ML estimates for possibly hypothetical materials (not first-principles results):

ML-r2SCAN run on ordered In0.5Ga0.5S in P21/m finished: CBM effective mass = 0.37 m_e
ML-r2SCAN run on InO5SiTb in P63mc finished: static ε_r = 10.5
ML-HSE06 run on C3H3LiMnO6 in P213 finished: high-frequency relative permittivity = 2.23
ML-HSE06 run on (011) ordered Hg0.5Cd0.5Te surface in Pmc21, from the bulk band edges finished: IP = 5.47 eV
ML-r2SCAN+rVV10 run on (100) F2O2Te surface in Fdd2 finished: IP = 9.69 eV
ML-r2SCAN+rVV10 run on I6LiNa2Tl3 in C2/m finished: predicted bandgap = 2.91 eV
ML-r2SCAN+rVV10 run on Ba2RaBi6O12 in C2 finished: CBM effective mass = 0.79 m_e
ML-r2SCAN run on Y2Ir12P7 in P-6 finished: predicted bandgap = 0.00 eV
ML-HSE06 run on (001) BiS3Sc surface in P21/m, from the bulk band edges finished: IP = 6.30 eV
ML-r2SCAN, quasi-harmonic to first order run on Sc4SiN3 in I213 finished: mean linear thermal expansion coefficient at 300 K from r2SCAN = 8.2 10⁻⁶/K
ML-r2SCAN run on Ti7SnO16 in P1, (012) surface finished: specific surface energy = 1.14 J/m^2
ML-r2SCAN run on PdTa2V in P4/mmm finished: shear modulus μ = 58 GPa
ML-r2SCAN run on Al3Mg2Se8Ti in R-3m finished: effective mass (holes) = 6.9 m_e
ML-r2SCAN+rVV10 with HSE06 band edges run on hexagonal MoS2(0001)/PrOI(001) heterostructure (remark: 4f levels left out) finished: E_v(MoS2) - E_v(PrOI) = 1.15 eV
ML-r2SCAN with HSE06's shift run on a-Si0.8Ge0.2O0.8N0.8 (remark: a learned potential made the glass; this method failed a lab check) finished: predicted Tauc gap = 4.41 eV
ML-r2SCAN, from the Fermi surface run on CoFeZr in Imma finished: ⟨ħω_p⟩ = 3.61 eV